Compound & Symmetry & Theory & Elastic constant C33 [GPa] \\
\hline
monoclinic InScO₃ & C2/m & ML-r²SCAN & 239 \\
tetragonal ordered Y₃Si₀.₅Ge₀.₅O & P4/mmm & ML-r²SCAN & 157 \\
tetragonal V₂PdGa & P4/mmm & ML-r²SCAN & 239 \\
monoclinic Ba₂Mg₂VZnIn₂ & P2₁/m & ML-r²SCAN & 55 \\